crystal  space group  method  electron mass (along c) [m_e]
Na₃H₂At  I4/mmm  ML-r2SCAN  0.45